Surrogate-model predictions

[surrogate r²SCAN] SiC (P6_3mc), Si-vacancy-assisted migration of Si-site Ta, 4H, neutral: migration barrier = 4.97 eV
[ML-estimated r²SCAN] CdTe (F-43m), W migration by the vacancy mechanism, zinc-blende, on Cd's site, paired with a vacancy of Cd, charge -1: migration barrier = 1.64 eV
[ML-predicted r²SCAN] HfO2 (Pca2_1), Ru_i diffusion, polar orthorhombic, +2 charge state: migration barrier = 3.2 eV
[ML-predicted HSE06] Si, Si-vacancy-assisted migration of Si-site Cu, -1 charge state: migration barrier = 1.42 eV
[ML-r²SCAN] La2O3 (P-3m1), O-vacancy-assisted migration of O-site Cl, hexagonal, +3 charge state: migration barrier = 1.42 eV